Within ML-DFT-r2SCAN, HfTa2MoOsB2 (110) [Amm2, no. 38] is found to have a surface energy γ of 3.27 J m-2.

amorphous silicon aluminum titanium oxide (Al/(Si+Al+Ti) = 0.08, Ti/(Si+Al+Ti) = 0.05) was studied in an ML model of a learned potential, where its volumetric mass density equals 2.19 g/cc.